Approximate values: calculated results with some random noise added.

The approximate HSE06 data give the metastable transition level below conduction band (+2/+1) for a Nb atom occupying a Ti lattice site neighboring a Sr monovacancy in tetragonal SrTiO$_3$ (remark: sensitive to the host's soft mode; the perfect host can distort, which the reference lacks; the host may rearrange around Nb_Ti–v_Sr(+2); a lower state of Nb_Ti–v_Sr(+2) may be missing) as 2.68 eV.
We consider Lu on Hf's site next to N on O's site in monoclinic HfO2 (P21/c), for which the approximate HSE06 metastable transition level below conduction band (0/-1) is about 3.32 eV.
Turning to a N atom occupying an O lattice site neighboring an Y atom occupying a Ti lattice site in anatase (TiO$_2$) (remark: N_O–Y_Ti(+4) has rearranged away from the named sites; N_O–Y_Ti(+4) may not be converged; the host may rearrange around N_O–Y_Ti(+4)), the approximate HSE06 metastable transition level below conduction band (+4/+3) amounts to 1.7 eV.
Checked the approximate HSE06 metastable transition level below conduction band (-2/-3) for Ge on Si's site next to Si on N's site in beta-Si3N4 (P63/m) (remark: some electrons of Ge_Si–Si_N(-3) may be the host's own; Ge_Si–Si_N can rearrange into a lower defect) and got about 0.2 eV.
With approximate HSE06, the metastable transition level below conduction band (0/-1) for a F atom occupying an O lattice site neighboring a Ti monovacancy in rutile TiO$_2$ (remark: sensitive to the host's soft mode; the host may rearrange around F_O–v_Ti(0); F_O–v_Ti can rearrange into a lower defect) is about 2.03 eV.
When a Mg atom occupying a Hf lattice site neighboring a Sn atom occupying a Hf lattice site in m-HfO$_2$ is treated with approximate HSE06, the metastable transition level below conduction band (-2/-3) is about 0.92 eV.
Note on a C atom occupying an O lattice site neighboring a Cl atom occupying an O lattice site in monoclinic ZrO$_2$ (remark: a level of C_O–Cl_O may be missing): metastable transition level below conduction band (0/-1) with approximate HSE06 is 2.61 eV.
The predicted metastable transition level below conduction band (+4/+3) for a S atom occupying an O lattice site neighboring a Ti atom occupying a Ga lattice site in beta-Ga$_2$O$_3$, using approximate HSE06, is about 4.2 eV.
